Surrogate-model predictions

{"formula": "wurtzite GaN", "case": "substitutional Mn on the Ga site and a single Ga atom replacing N on neighbouring sites", "xc": "ML-estimated HSE06", "remark": "shallow levels aren't counted", "transition level above valence band (+2/+1) [eV]": 1.3}
{"formula": "HfO2", "sg": "Pca21", "case": "niobium in place of one hafnium atom next to a vacant hafnium site", "xc": "ML-predicted HSE06", "remark": "shallow levels aren't counted", "transition level above valence band (0/-1) [eV]": 1.74}
{"formula": "cubic Sc2O3", "sg": "Ia-3", "case": "Y substituting for Sc immediately neighbouring Zr at a site normally held by Sc", "xc": "ML-HSE06", "remark": "shallow levels aren't counted", "transition level above valence band (+1/-1) [eV]": 5.14}
{"formula": "zinc-blende CdTe", "case": "complex of Li replacing a Cd atom and substitutional W on the Cd sublattice", "xc": "ML-estimated HSE06", "remark": "shallow levels aren't counted", "transition level above valence band (0/-1) [eV]": 1.29}
{"formula": "bixbyite In2O3", "case": "single N interstitial as a nearest neighbour of Al occupying one In site", "xc": "estimated HSE06", "remark": "shallow levels aren't counted", "transition level above valence band (+3/+2) [eV]": 0.5}
{"formula": "β-gallium oxide", "case": "complex formed by the O vacancy and a vanadium interstitial defect", "xc": "surrogate HSE06 hybrid DFT", "remark": "shallow levels aren't counted", "(+5/+4) defect level above the top of the valence band [eV]": 1.42}
{"formula": "diamond cubic Si", "case": "Co_i-Cr_i pair", "xc": "ML-HSE06", "remark": "shallow levels aren't counted", "location of ε(+2/+1) above the valence band edge [eV]": 0.43}
{"formula": "bulk 2H-WS2", "case": "single Cd atom replacing W and Sn at a site normally held by W side by side", "xc": "ML-estimated HSE06", "remark": "shallow levels aren't counted", "-1/-2 level, VBM-referenced [eV]": 0.64}
{"formula": "fluorite CaF2", "case": "Ga_Ca-H_i complex", "xc": "ML-predicted HSE06", "remark": "shallow levels aren't counted", "0/-2 level, VBM-referenced [eV]": 8.24}
{"formula": "wurtzite AlN", "sg": "P63mc", "case": "Li on the Al sublattice as a nearest neighbour of an interstitial Al atom", "xc": "ML-predicted HSE06", "remark": "shallow levels aren't counted", "energy of the +1/0 transition above the valence band top [eV]": 4.7}
{"formula": "sapphire (Al2O3)", "case": "Mg_Al substitution next to a sodium atom occupying an aluminum site", "xc": "surrogate HSE06", "remark": "shallow levels aren't counted", "E(-2/-3) − E_VBM [eV]": 2.37}
{"formula": "α-quartz SiO2", "case": "V_Si vacancy beside an Al_Si substitution", "xc": "ML-estimated HSE06", "remark": "shallow levels aren't counted", "transition level above valence band (0/-1) [eV]": 2.16}
{"formula": "bixbyite Y2O3", "case": "V_O-Fe_i pair", "xc": "ML-predicted HSE06", "remark": "shallow levels aren't counted", "thermodynamic +2/+1 level above the valence band [eV]": 3.43}
{"formula": "zinc-blende GaSb", "case": "F atom occupying a Sb site beside substitutional Be on the Ga sublattice", "xc": "ML-HSE06", "remark": "shallow levels aren't counted", "transition level for +1/-1 relative to the VBM [eV]": 0.46}
{"formula": "rutile SnO2", "case": "nearest-neighbour pair of Cl on the O sublattice and interstitial Cr", "xc": "ML-HSE06", "remark": "shallow levels aren't counted", "ε(+4/+3) referenced to the valence band edge [eV]": 1.07}
{"formula": "3C-SiC", "case": "In substituting for Si immediately neighbouring a single Cl atom replacing C", "xc": "ML-predicted HSE06", "remark": "shallow levels aren't counted", "ε(+1/0) referenced to the valence band edge [eV]": 2.05}
{"formula": "zinc-blende AlAs", "case": "complex of gallium at an aluminum site and a vacancy on the aluminum site", "xc": "ML-predicted HSE06", "remark": "shallow levels aren't counted", "0/-1 level relative to the VBM [eV]": 0.71}
{"formula": "orthorhombic Si2N2O", "case": "nearest-neighbor pair of an oxygen atom occupying a nitrogen site and potassium substituting for silicon", "xc": "estimated HSE06", "remark": "shallow levels aren't counted", "transition level above valence band (-2/-3) [eV]": 6.54}
{"formula": "rock-salt MgO", "case": "complex of substitutional N on the O site and the In-on-Mg substitution at nearest-neighbour separation", "xc": "ML-estimated HSE06", "remark": "shallow levels aren't counted", "+1/0 ionization level above the VBM [eV]": 1.6}
{"formula": "beta-Si3N4", "sg": "P63/m", "case": "Ge substituting for Si with Ag occupying one Si site as its nearest neighbour", "xc": "estimated HSE06", "remark": "shallow levels aren't counted", "-3/-5 level relative to the VBM [eV]": 5.64}
{"formula": "litharge-type SnO", "case": "Co atom at an interstitial site next to a F atom at an interstitial site", "xc": "ML-estimated HSE06", "remark": "shallow levels aren't counted", "transition level for +1/0 relative to the VBM [eV]": 0.57}
{"formula": "germanium", "case": "extra Li atom between lattice sites adjacent to the Li_i defect", "xc": "surrogate HSE06", "remark": "shallow levels aren't counted", "transition level above valence band (+2/0) [eV]": 0.63}
{"formula": "m-ZrO2", "case": "Ga-on-O substitution with the Mn interstitial as its nearest neighbour", "xc": "estimated HSE06", "remark": "shallow levels aren't counted", "transition level above valence band (-1/-2) [eV]": 4.24}
{"formula": "2H-WSe2", "case": "Mn_W-H_i complex", "xc": "ML-estimated HSE06", "remark": "shallow levels aren't counted", "transition level above valence band (+2/+1) [eV]": 0.06}